# Approximate values from a learned model for known or invented materials (not calculations)

H vacancy in C11H13N3O8 (space group P-1) (in the growth that favours it most) was studied in ML-r2SCAN with HSE06 band edges (remark: further charges may be stable), where its formation energy with Fermi level at valence band top (charge +1) equals 0.03 eV.
the junction between CdSTe (Te fraction 0.3125) and In0.25Al0.625Ga0.125As0.3125Sb0.6875, pseudomorphic on GaSb(001) was studied in ML-HSE06 + spin-orbit coupling, where its estimated second layer's gap equals 1.24 eV.
Bi2Te7 (space group P21/c, No. 14) was studied in ML-r2SCAN+rVV10, where its Poisson ratio equals 0.313.
Within ML-r2SCAN shifted to the HSE06 gap, BaB2O2(OH)4 (space group C2/c) is found to have a refractive index at long wavelengths of 1.62.
Within ML-r2SCAN+rVV10, In5BiS (space group P-3m1, No. 164) is found to have a volume of 28.6 Å³/atom.
Within ML-DFT (r2SCAN), YWN3 (space group Pna21, No. 33) is found to have a Young's modulus of 238 GPa.
Co5Mn3O16 (space group Cm, No. 8) was studied in ML-r2SCAN+U, where its estimated least direct gap with spin-orbit coupling equals 1.25 eV.
CsHgRhCl6 (space group P312, No. 149) was studied in ML-r2SCAN+rVV10 shifted to the HSE06 gap, where its estimated onset above band gap equals 0.065 eV.
Within ML-DFT (r2SCAN), MgTiSi3O9 (space group P-6c2, No. 188) is found to have a highest phonon frequency of 1173 cm-1.
PtFeGa (space group Cmcm, No. 63) was studied in ML-DFT (r2SCAN), where its longitudinal sound speed equals 4.35 km/s.
CsV2O5 (space group Cmc21, No. 36) was studied in ML-r2SCAN+U and HSE06, where its elastic constant (C66) equals 17.3 GPa.
Within ML-DFT (r2SCAN), discandium trisulfide (space group P21/m, No. 11) is found to have an estimated least direct gap of 1.71 eV.
Within ML-DFT (r2SCAN), SrMg2Ga (space group P4/nmm, No. 129) is found to have a reflectance (550 nm) of 68.3 %.
Within ML-DFT (r2SCAN), ZrVNi (space group Amm2, No. 38) is found to have a Poisson ratio of 0.345.
Se5PbIn3 (space group P-3m1, No. 164) was studied in ML-DFT (r2SCAN), where its states at Fermi level equals 0.183 per eV per atom.
Sc2InC2 (space group R3m) was studied in ML-DFT (r2SCAN), where its volume equals 15.5 Å³/atom.
BaSr10Ga2Ni3Ag2 (space group P3m1, No. 156) was studied in ML-r2SCAN+rVV10, where its spin polarisation of current equals -7 %.
Within ML-DFT (r2SCAN), Sc2MnC2 (space group C2/c, No. 15) is found to have a daylight through a 10 nm film of 34.7 %.
Within ML-hybrid DFT (HSE06), Rb2BeS2 (space group Ibam, No. 72) is found to have an estimated least direct gap with spin-orbit coupling of 4.25 eV.
Within ML-DFT (r2SCAN), Sr2Os3B5 (space group C2, No. 5) is found to have a lowest plasma frequency of 1.54 eV.
La4RuIr (space group C2/c, No. 15) was studied in ML-DFT (r2SCAN), where its hydrostatic bulk modulus equals 38 GPa.
C3H6BrN3S2 (space group C2/c, No. 15) was studied in ML-r2SCAN + spin-orbit coupling, where its conduction spin splitting coefficient α equals 0.0000 eV Å.
the junction between InGaAs (In fraction 0.1875) and P, pseudomorphic on GaAs(001) was studied in ML-HSE06 + spin-orbit coupling, where its estimated first layer's gap equals 1.00 eV.
Within ML-DFT (r2SCAN), Y11Ni4Zn9 (space group Cmmm, No. 65) is found to have a hydrostatic bulk modulus of 70 GPa.
Within ML-r2SCAN+rVV10, cubic HfO2(111) covered by tetragonal Ti5Si4(100) is found to have an interface dipole of 0.09 eV.
rubidium zinc chloride (space group Pnma, No. 62) was studied in ML-r2SCAN + spin-orbit coupling, where its conduction spin splitting coefficient α equals 0.0000 eV Å.
Ti4Pd3Si (space group Pmm2) was studied in ML-DFT (r2SCAN), where its cohesive energy equals 5.01 eV/atom.
NiPb2F8 (space group C2/m, No. 12) was studied in ML-r2SCAN+U, where its largest spin moment within a sphere equals 1.75 μB.
Within ML-DFT (r2SCAN), BaCaCuSi3 (space group Fmmm, No. 69) is found to have a colour CIELAB (L*) of 70.2.
SrAg2GeTeS4 (space group I222, No. 23) was studied in ML-DFT (r2SCAN), where its longitudinal sound speed equals 3.57 km/s.
Within ML-DFT (r2SCAN), Al2Zn8Cu4Pt3 (space group I4/mmm, No. 139) is found to have an interband ε2 (2 eV) of 14.8.
Within ML-DFT (r2SCAN), YHf6Zr2 (space group P6/mmm, No. 191) is found to have a Young's modulus of 149 GPa.